Machine-learning estimates, not calculations

We ran surrogate r²SCAN+rVV10 on Pnma CaZrO3 (001) on top of Pa-3 PtP2 (110) and found that its work per unit area to separate the interface into two free surfaces is 1.4 J/m2.

We ran surrogate r²SCAN+rVV10 on Fm-3m Al (100) on top of Pnma CaSnO3 (010) (remark: this method failed a lab check: work of separation) and found that its work per unit area to separate the interface into two free surfaces is 2.51 J/m2.